ReSi2 [Cmmm]; ML-r2SCAN; reflectance at 633 nm 37.0 %
AgAu2In2 [Pmmn]; ML-r2SCAN; reflectance at 633 nm 74.5 %
Ca4Ge5W2 [P2/m]; ML-r2SCAN; reflectance at 633 nm 47.3 %
AgBaCo2Sn [I4mm]; ML-r2SCAN; reflectance at 633 nm 51.1 %
Al3Sr [P6_3/mmc]; ML-r2SCAN; reflectance at 633 nm 62.5 %
Ga2ZrRh [I4/mmm]; ML-r2SCAN; reflectance at 633 nm 56.0 %
Al8Hf18Mg2SnV4 [Cm]; ML-r2SCAN; reflectance at 633 nm 54.4 %
Al5BaCa2Pd8Zn3 [I-4m2]; ML-r2SCAN; reflectance at 633 nm 69.8 %
Pd4PtY5 [P4/mmm]; ML-r2SCAN; reflectance at 633 nm 58.4 %
Be4Cu2Fe4N2Ti [P2/m]; ML-r2SCAN; reflectance at 633 nm 52.7 %
Ce6Co2SeS3 [C2/m]; ML-r2SCAN+rVV10; reflectance at 633 nm 41.7 %
CoLaSi2 [Cmcm]; ML-r2SCAN; reflectance at 633 nm 44.1 %
BaGe3Sn5 [Cmcm]; ML-r2SCAN; reflectance at 633 nm 61.8 %
Cr6Ge5Hf9N5 [P4/mmm]; ML-r2SCAN; reflectance at 633 nm 50.1 %
Bi2Cu3La4PdPt2 [P4/nmm]; ML-r2SCAN; reflectance at 633 nm 50.0 %
As4CaLaY2 [P2/m]; ML-r2SCAN+rVV10; reflectance at 633 nm 29.8 %
Zr10CrBiS10 [P2/c]; ML-r2SCAN; reflectance at 633 nm 49.2 %
Ni6GeSi [P4/mmm]; ML-r2SCAN; reflectance at 633 nm 71.3 %
Y2Zr2Sc2MnCr [P4/mmm]; ML-r2SCAN; reflectance at 633 nm 52.9 %
CuSb3Sr5 [P6_3/mcm]; ML-r2SCAN; reflectance at 633 nm 35.3 %
CInMnY2 [P4/mmm]; ML-r2SCAN; reflectance at 633 nm 47.4 %
Ca6CoNi4Ge8Pt4 [P-4m2]; ML-r2SCAN; reflectance at 633 nm 56.4 %
MoY [Imma]; ML-r2SCAN; reflectance at 633 nm 53.8 %
Al3CuEr3Sn2 [P-62m]; ML-r2SCAN; reflectance at 633 nm 55.0 %
AsMnPt5 [P4/mmm]; ML-r2SCAN; reflectance at 633 nm 62.0 %
As2CuSc [P4/nmm]; ML-r2SCAN; reflectance at 633 nm 52.7 %
PtSi2As4 [R-3m]; ML-r2SCAN+rVV10; reflectance at 633 nm 44.1 %
IrYb [R-3m]; ML-r2SCAN; reflectance at 633 nm 57.8 %
MnRu2 [Cmcm]; ML-r2SCAN; reflectance at 633 nm 67.3 %
CuGaKLa [F-43m]; ML-r2SCAN; reflectance at 633 nm 51.8 %
Cu6Ir7Al16 [Fm-3m]; ML-r2SCAN; reflectance at 633 nm 58.0 %
Au4Ca2Ge3Zn [P-4m2]; ML-r2SCAN; reflectance at 633 nm 53.9 %